## YB12(111) grown on GeBi2Te4(0001) [R-3m]
ML-r2SCAN+rVV10 results
remark: this method failed a lab check
interfacial work of separation: 0.67 J/m2

## junction between GaP1−xSbx (x = 0.875) and InAs, coherently strained to (001)-oriented InP
ML-HSE06 with spin–orbit coupling results
remark: this method failed a lab check
band offset VBM(GaP0.125Sb0.875) − VBM(InAs): 0.55 eV

## CdCaMgP2 in #36, lithium substitutional on cadmium (Li_Cd)
ML-r2SCAN with HSE06 band edges results
remark: further charges may be stable
acceptor ionization energy (0/-): 0.00 eV

## PtCoNaO4 in #59
ML-r2SCAN meta-GGA results
electron effective mass: 1.67 m_0

## Ag2Au4In in I4/mmm
ML-r2SCAN meta-GGA results
ΔE_f: -0.08 eV atom⁻¹

## Ta3Re gate electrode on HfSiO4, interfacial oxygen 2 nm⁻²
ML-r2SCAN meta-GGA results
remark: a learned potential made the glass; this method failed a lab check
WF_eff: 4.24 eV

## a-SiYOxNy (Si:Y = 65:35, O:N = 78:22)
ML-r2SCAN meta-GGA results
remark: a learned potential made the glass
estimated electronic gap counting tail states: 3.77 eV

## Zr(0001) grown on AlInAs2(100) [zincblende (110)], coincidence cell 2
ML-r2SCAN+rVV10 results
remark: this method failed a lab check
interfacial work of separation: 2.50 J/m2

## Au2Ba6K4SeCl12 in #12, (401) surface
ML-r2SCAN+rVV10 results
surface energy: 0.31 J/m2

## Pt36Ni4Mn9Gd3 in #1
ML-r2SCAN meta-GGA results
ΔE_f: -0.53 eV atom⁻¹

## LuB2 on InGaP2(001)
ML-r2SCAN with HSE06 band edges results
remark: this method failed a lab check
barrier height Φ_Bn: 0.61 eV

## magnesium oxide in #194, (0001) surface
ML-r2SCAN+rVV10 results
E_vac − E_VBM: 5.77 eV